Machine-learning estimates, not calculations

With surrogate HSE06 hybrid DFT, we obtain for a complex of silicon-site sodium and silicon-site zirconium in alpha-quartz silicon dioxide a binding energy Eb (neutral pair from neutral constituents, positive if bound) of 1.18 eV.
With ML-estimated HSE06 hybrid DFT, we obtain for a complex of gallium-site magnesium and interstitial copper in monoclinic gallia a binding energy Eb (neutral pair from neutral constituents, positive if bound) of 4.06 eV.
Calculations on a complex of silicon-site gallium and the silicon self-interstitial in 4H-silicon carbide with estimated HSE06 hybrid DFT yield a binding energy Eb (Ga_Si′ + Si_i^•• -> (Ga_Si-Si_i)^•, positive if bound) of 1.4 eV.
Calculations on a complex of gallium-site arsenic and gallium-site molybdenum in wurtzite gallium(III) nitride with surrogate HSE06 hybrid DFT yield a binding energy Eb (As_Ga^× + Mo_Ga^× -> (As_Ga-Mo_Ga)^×, positive if bound) of 0.54 eV.
With ML-predicted HSE06 hybrid DFT, we obtain for a complex of zirconium-site indium and zirconium-site lanthanum in baddeleyite (zirconium oxide) a binding energy Eb (neutral pair from neutral constituents, positive if bound) of 1.27 eV.
With ML-predicted HSE06 hybrid DFT, we obtain for a complex of interstitial beryllium and interstitial fluorine in antiferrodistortive strontium titanium oxide a binding energy Eb (Fermi level at the conduction band minimum, positive if bound) of 0.26 eV.
Calculations on a complex of silicon-site barium and interstitial hydrogen in hafnon (hafnium orthosilicate) with estimated HSE06 hybrid DFT yield a binding energy Eb (neutral pair from neutral constituents, positive if bound) of 5.39 eV.
Calculations on a complex of interstitial lithium and interstitial lithium in bixbyite scandium(III) oxide with ML-HSE06 hybrid DFT yield a binding energy Eb (Li_i^• + Li_i^• -> (Li_i-Li_i)^••, positive if bound) of -0.12 eV.